Machine-learning estimates, not calculations

According to estimated r2SCAN+rVV10, the tetragonal BaCu2O2(100)/cubic Rb2Se(111) interface has an ideal work of separation of 0.64 J/m2.